Surrogate-model predictions for possibly hypothetical materials.

Rb5Gd2Ga3O10 [Cmcm]
functional: ML-HSE06
predicted E_gap: 4.62 eV

YbMg2SnTe7 (ytterbium magnesium tin telluride) [P212121, orthorhombic]
functional: ML-HSE06
predicted E_gap: 0.57 eV

intermetallic TiPdAgZn [Fm-3m, cubic]
functional: ML-HSE06
predicted E_gap: 0.00 eV

CaBeO2 (calcium beryllium oxide) [I-42d, tetragonal]
functional: ML-HSE06
predicted E_gap: 6.47 eV